* Ni2SiC (space group P63/mmc), Si migration by the vacancy mechanism, path: the easiest: ML-r²SCAN on a learned potential's paths diffusion barrier 1.0 eV
* wurtzite-stannite MgCu2SiS4, migration of the Cu vacancy, ion charge: 1, path: the easiest: ML-r²SCAN on a learned potential's paths diffusion barrier 0.8 eV
* orthorhombic magnesium tantalate (space group Pnma, #62), Mg diffusing interstitially, ion charge: 2, path: the easiest: ML-r²SCAN on a learned potential's paths diffusion barrier 2.9 eV
* cubic ordered Mg0.75Hg0.25Te (space group P-43m, #215), Mg diffusing interstitially, ion charge: 2, path: the easiest: ML-r²SCAN+rVV10 on a learned potential's paths diffusion barrier 0.7 eV
* tetragonal Ir2BaB2 (space group I4/mmm, #139), B diffusing interstitially, path: the easiest: ML-r²SCAN on a learned potential's paths diffusion barrier 2.1 eV
* tetragonal cobalt(II) sulfide (space group P42/m, #84), Co diffusing interstitially, ion charge: 2, path: the easiest: ML-r²SCAN on a learned potential's paths diffusion barrier 0.6 eV
* Zn3V2O8 (space group Cmce), Zn migration by the vacancy mechanism, charge: 2, path: the easiest: ML-r²SCAN on a learned potential's paths diffusion barrier 0.8 eV
* rhombohedral ZnMn3Sc4S10 (space group R-3m, #166), migration of the Mn vacancy, ion charge: 1, path: the easiest: ML-r²SCAN on a learned potential's paths diffusion barrier 0.9 eV
* cubic Rh17Ca16N34 (space group F-43m, #216), Ca diffusing interstitially, path: the easiest: ML-r²SCAN on a learned potential's paths diffusion barrier 1.1 eV
* Na2CrO4 (space group Cmcm), Na migration by the vacancy mechanism, charge: 1, path: the easiest: ML-r²SCAN on a learned potential's paths diffusion barrier 0.6 eV
* hexagonal Fe5Ba (space group P6/mmm, #191), migration of the Fe vacancy, path: the easiest: ML-r²SCAN on a learned potential's paths diffusion barrier 0.7 eV
* MgGa2SnN4 (space group I-42m), Mg migration by the interstitial mechanism, charge: 2, path: the easiest: ML-r²SCAN on a learned potential's paths diffusion barrier 2.1 eV